Surrogate-model predictions

crystal & theory & work of separation [J m-2] \\
\hline
gadolinium niobate (22$\bar{1}$)/iron disilicide (010) & ML-predicted r2SCAN+rVV10 & 1.06 \\